Estimates, from a fitted model

Columns: ML-estimated fundamental gap [electronvolts]; ML-estimated formation enthalpy [eV/atom]
LiIn1.8Ho0.2CuSe4, 1.54 -0.82
Cs2EuI6Rb, 1.99 -1.67
Mg0.98Ba0.02O, 7.41 -3.10
Cs2Ge6Mg6Se20Zn, 2.24 -0.89
Cu1.1242Cs0.0978In5.187Se7.591, 1.15 -0.60
EuSe0.8O0.2, 1.77 -2.47
InSb0.2P0.8, 0.91 -0.29
Ag2Ca2CoO2Se2, 1.58 -1.51
Ba7Si5Te15, 1.90 -1.16
Be2Nd2O5, 5.60 -3.47
ClLaSe, 2.59 -2.50
Li0.1Zn0.9Ge1.68Ga0.32N3, 3.16 -0.43
Ba2Al2Se5, 3.26 -1.73
SnTe4Ti, 0.10 -0.51
ClO4Rb3W, 5.07 -2.29
ErGaS3, 2.83 -1.63